Neural-network predictions (not first-principles results).

Compound	Symmetry	System	Theory	Remark	Result
As1 Ba5 Zn5	No. 187	-	ML-DFT (r2SCAN)	-	enthalpy of formation -0.4 eV atom⁻¹
Ag2 Mn3 Se4	No. 14	-	ML-hybrid DFT (HSE06)	-	estimated bandgap 1.8 eV
arsenic-sulfur glass (11 at.% As and 89 at.% S)	-	-	ML-hybrid DFT (HSE06)	a learned potential made the glass	estimated electronic gap not counting tail states 3.1 eV
Mo5 Zn1	No. 123	(110) face	ML-DFT (r2SCAN)	-	work function 4.6 eV